Rough figures, taken from calculations and perturbed at random

* beta-silicon nitride (space group P6$_3$/m), vacancy–H complex (V$_{\mathrm{Si}}$–H$_{\mathrm{i}}$): approximate DFT-HSE06 (remark: the host may rearrange around v_Si–H_i(+1); v_Si can rearrange into a lower defect) binding energy (positive if they attract) (v_Si(0) + H_i(+1) → v_Si–H_i(+1)) 1.31 eV
* C (space group Fd-3m), As on C's site next to Sn on C's site: approximate DFT-HSE06 (remark: As_C–Sn_C(0) may not be converged) binding energy (positive if they attract) (As_C(0) + Sn_C(0) → As_C–Sn_C(0)) -2.17 eV
* diamond cubic silicon, S–S complex (S$_{\mathrm{Si}}$–S$_{\mathrm{Si}}$): approximate DFT-HSE06 binding energy (positive if they attract) (S_Si(0) + S_Si(+1) → S_Si–S_Si(+1)) 2.53 eV
* alpha-germanium, N–O complex (N$_{\mathrm{Ge}}$–O$_{\mathrm{i}}$): approximate DFT-HSE06 binding energy (positive if they attract) (between neutral defects) 0.62 eV
* monoclinic ZrO2 (space group P21/c), Ca on Zr's site next to Sr on Zr's site: approximate DFT-HSE06 (remark: the host may rearrange around Ca_Zr–Sr_Zr(+1); a lower state of Ca_Zr–Sr_Zr(+1) may be missing; the host may rearrange around Ca_Zr(0); the host may rearrange around Sr_Zr(0)) binding energy (positive if they attract) (Ca_Zr(0) + Sr_Zr(0) + h⁺ → Ca_Zr–Sr_Zr(+1)) 1.66 eV
* monoclinic HfO2 (space group P21/c), F on O's site next to Mg on Hf's site: approximate DFT-HSE06 binding energy (positive if they attract) (between neutral defects) 4.19 eV
* 4H-silicon carbide (space group P6$_3$mc), F–Ga complex (F$_{\mathrm{C}}$–Ga$_{\mathrm{Si}}$): approximate DFT-HSE06 binding energy (positive if they attract) (between neutral defects) 3.79 eV
* bixbyite indium oxide, Ga–Ga complex (Ga$_{\mathrm{In}}$–Ga$_{\mathrm{In}}$): approximate DFT-HSE06 binding energy (positive if they attract) (Ga_In(0) + Ga_In(+1) → Ga_In–Ga_In(+1)) 0.64 eV
* InGaZnO4 (space group P2/m), N on O's site next to a vacancy of O, an ordered alloy: approximate DFT-HSE06 (remark: N_O–v_O(+6) may not be converged; N_O(+4) may not be converged) binding energy (positive if they attract) (N_O(+4) + v_O(+2) → N_O–v_O(+6)) -1.59 eV
* alpha-quartz silica (space group P3$_2$21), Al–Ga complex (Al$_{\mathrm{Si}}$–Ga$_{\mathrm{Si}}$): approximate DFT-HSE06 binding energy (positive if they attract) (Al_Si(-1) + Ga_Si(-1) → Al_Si–Ga_Si(-2)) -0.99 eV
* α-gallium nitride, Be–S complex (Be$_{\mathrm{Ga}}$–S$_{\mathrm{N}}$): approximate DFT-HSE06 binding energy (positive if they attract) (between neutral defects) 4.31 eV